Estimates for ideal, clean interfaces

Ba(110) on a TaN-terminated ε-Fe2N-type Ta2N(−12−11) substrate was studied in ML-estimated r²SCAN+rVV10 (remark: this method has passed no lab check, and failed one on pairs that react), where its work of separation equals 1.69 J/m².